Neural-network predictions for materials that may not exist (not calculations).

When a N₂SbTa(011̄8) slab in #166 is calculated with an ML model of the study of adsorption in HSE06 (starting from r2SCAN's structures), the E_ads(H) from HSE06 is -0.5 eV.
When a (110) slab of Ca₄Zr₃TiAs₈ (calcium zirconium titanium arsenide) in #8 is calculated with an ML model of the study of adsorption in HSE06+D4 (starting from r2SCAN's structures), the E_ads(S) from HSE06+D4 is -1.4 eV.
We ran ML-r2SCAN meta-GGA on a (0001) slab of V₂N (vanadium nitride) in #166 and found that its N adsorption energy (r2SCAN) is -2.6 eV.
When the (311) surface of TiB2 in Fddd is calculated with ML-RPBE, the adsorption energy of atomic hydrogen at the GGA-RPBE level is -0.7 eV.
We ran ML-RPBE on a (100) slab of LiSc₂Te₃ (lithium scandium telluride) in #71 and found that its adsorption energy of atomic hydrogen at the GGA-RPBE level is 0.3 eV.
When a (201) slab of Ti₂TaLi₂ intermetallic in #127 is calculated with ML-RPBE, the adsorption energy of atomic nitrogen at the GGA-RPBE level is -2.7 eV.
When a (111) slab of LiMnTe₂ (lithium manganese telluride) in #58 is calculated with ML-RPBE, the adsorption energy of atomic hydrogen at the GGA-RPBE level is 0.4 eV.
When a (001) slab of V₅W₇ intermetallic in #12 is calculated with ML-RPBE, the E_ads of CO (RPBE) is -2.3 eV.